Predictions of a model fitted to DFT for known or invented materials (not simulated directly)

Al11 Mg1 Pt1 (space group P-6, No. 174) | ML-DFT-r2SCAN | volume-normalized absorption cross section of a small nanosphere in water (700–1350 nm): 1.54 μm²/μm³
Sr2AgZn (space group P4/mmm) | ML-DFT-r2SCAN | volume-normalized absorption cross section of a small nanosphere in water (700–1350 nm): 7.94 μm²/μm³
Au1 Cu2 Sn4 (space group R-3m, No. 166) | ML-DFT-r2SCAN | volume-normalized absorption cross section of a small nanosphere in water (700–1350 nm): 2.52 μm²/μm³
MgAgIn3 (space group I4mm) | ML-DFT-r2SCAN | volume-normalized absorption cross section of a small nanosphere in water (700–1350 nm): 2.00 μm²/μm³
In4Ag3Zn (space group Immm) | ML-DFT-r2SCAN | volume-normalized absorption cross section of a small nanosphere in water (700–1350 nm): 1.83 μm²/μm³
Ga1 Pt6 Sn1 (space group P4/mmm, No. 123) | ML-DFT-r2SCAN | volume-normalized absorption cross section of a small nanosphere in water (700–1350 nm): 2.06 μm²/μm³
NiCoLa (space group P63/mmc) | ML-DFT-r2SCAN | volume-normalized absorption cross section of a small nanosphere in water (700–1350 nm): 3.78 μm²/μm³
As1 Ga1 Sc2 (space group C2/m, No. 12) | ML-DFT-r2SCAN | volume-normalized absorption cross section of a small nanosphere in water (700–1350 nm): 6.32 μm²/μm³